Source of all values: a machine-learned model estimating the named method's output, not calculations or measurements. Some random noise has been added.

With the estimated HSE06 functional, the cluster binding energy (isolated neutral vacancy and dopants minus the neutral cluster) for the dopant-decorated vacancy NZn3V in Ge (Fd-3m) works out to 4.4 eV.
Applied to the 1NN complex of substitutional Re on the Ge site with Y substituting for Si in SiGe, ordered as zinc blende (the real alloy is random), estimated HSE06 gives the binding energy (drop in energy from two distant neutral defects to one neutral pair) as 1.70 eV.
Our estimated HSE06 estimate of the full dissociation energy (cost of separating the cluster into a vacancy and individual dopants, all neutral) for a vacancy whose nearest neighbours include two N and one Be in Ge is 4.4 eV.
Checked the estimated HSE06 pair binding energy (neutral charge states, negative if unbound) for interstitial vanadium and Li substituting for Ge side by side in SiGe and got 2.5 eV.
Within the estimated HSE06 approximation, the interstitial trapping energy (energy before capture minus energy after, neutral charge states throughout) for the Mn interstitial attached to a dopant-vacancy complex of composition Ga2V in germanium takes the value 3.0 eV.
When the nearest-neighbour pair of H at a site normally held by Ge and the Fe_i defect in SiGe is treated with estimated HSE06, the binding energy (cost of moving the two defects far apart, all species neutral) is 3.3 eV.
The estimated HSE06 number for the trap binding energy (last interstitial only, all species neutral, positive if trapped) of the defect in silicon made by adding one Zn atom in an interstitial position to the Be3V cluster is about 3.7 eV.
For a single Al interstitial held at the vacancy-centred AlV cluster in silicon (remark: all defects neutral), the stepwise interstitial binding energy at the estimated HSE06 level of theory is 4.28 eV.
The estimated HSE06 value of the interstitial-to-cluster binding energy for Ge containing one Mo atom in an interstitial position attached to a vacant site bordered by three Mg in substitutional positions (remark: all defects neutral) is 2.7 eV.
